Estimated by a model fitted to DFT

monoclinic Ga$_4$GeO$_8$(20-1) covered by cubic ScAl$_3$(111) / ML-predicted r2SCAN+rVV10 (remark: this method failed a lab check: work of separation) / interfacial work of separation 1.13 J/m^2
cubic ZrRh$_3$(100) covered by hexagonal Zn(0001) / ML-predicted r2SCAN+rVV10 / interfacial work of separation 3.75 J/m^2
Pm-3m ScPt3(111) on P63/mmc Hf(0001) / ML-predicted r2SCAN+rVV10 / interfacial work of separation 5.04 J/m^2
orthorhombic Cu$_2$GeTe$_3$(010) covered by orthorhombic YGe(010) / ML-predicted r2SCAN+rVV10 / interfacial work of separation 1.43 J/m^2
orthorhombic CaTi$_2$O$_4$(021) covered by β′-TaRu(101) / ML-predicted r2SCAN+rVV10 / interfacial work of separation 3.54 J/m^2
R-3m CuGaO2(01-12) on F-43m TiPtSn(100) / ML-predicted r2SCAN+rVV10 / interfacial work of separation 1.47 J/m^2
tetragonal MgSiAs$_2$(001) covered by cubic CsCl(110) / ML-predicted r2SCAN+rVV10 / interfacial work of separation 0.41 J/m^2
Cmcm HfGe2(010) on I4/m Hf5Te4(110) / ML-predicted r2SCAN+rVV10 / interfacial work of separation 1.68 J/m^2
cubic TiNiSn(110) covered by cubic ScAl$_3$(100) / ML-predicted r2SCAN+rVV10 (remark: this method failed a lab check: work of separation) / interfacial work of separation 2.89 J/m^2
orthorhombic Y$_4$C$_5$(010) covered by tetragonal TiAl$_3$(001) / ML-predicted r2SCAN+rVV10 / interfacial work of separation 3.43 J/m^2
tetragonal W$_2$B(001) covered by hexagonal Ho(10-10) / ML-predicted r2SCAN+rVV10 / interfacial work of separation 4.07 J/m^2
A15 Cr$_3$Si(100) covered by orthorhombic BaPd(010) / ML-predicted r2SCAN+rVV10 / interfacial work of separation 2.06 J/m^2
P63/mmc Pt2B(0001) on Fd-3m ZrW2(110) / ML-predicted r2SCAN+rVV10 / interfacial work of separation 5.18 J/m^2
hexagonal Hf(10-10) covered by orthorhombic PdSi(101) / ML-predicted r2SCAN+rVV10 / interfacial work of separation 3.62 J/m^2
Ca(001) coating on thortveitite-structured Sc$_2$Si$_2$O$_7$(110) / ML-predicted r2SCAN+rVV10 (remark: this method failed a lab check: a work of adhesion's change between two substrates) / interfacial work of separation 0.97 J/m^2
Ca(001) on PdCoO2(01−12) (delafossite structure) / ML-predicted r2SCAN+rVV10 (remark: this method has passed no lab check, and failed one on pairs that react) / interfacial work of separation 2.54 J/m^2
fcc Pd(110) covered by rutile IrO$_2$(101) / ML-predicted r2SCAN+rVV10 / interfacial work of separation 2.32 J/m^2
P4/mmm MnPt(001) on Fd-3m Ti2C(100) / ML-predicted r2SCAN+rVV10 / interfacial work of separation 3.32 J/m^2
orthorhombic Co$_2$Si(101) covered by 1T'-MoTe$_2$(001) / ML-predicted r2SCAN+rVV10 / interfacial work of separation 1.49 J/m^2
cubic MgS(100) covered by bcc Mo(100) / ML-predicted r2SCAN+rVV10 (remark: this method failed a lab check: work of separation) / interfacial work of separation 1.82 J/m^2
fluorite CaF$_2$(111) covered by tetragonal MnO$_2$(100) / ML-predicted r2SCAN+rVV10 / interfacial work of separation 0.63 J/m^2
Pm-3n V3Ge(110) on P6/mmm CoSn(0001) / ML-predicted r2SCAN+rVV10 / interfacial work of separation 4.8 J/m^2
hexagonal NiSb(10-10) covered by tetragonal Ir$_3$Si(110) / ML-predicted r2SCAN+rVV10 / interfacial work of separation 3.12 J/m^2
tetragonal AlInAs$_2$(001) [zincblende (100)] covered by rock-salt HoS(100) / ML-predicted r2SCAN+rVV10 (remark: this method failed a lab check: work of separation) / interfacial work of separation 0.98 J/m^2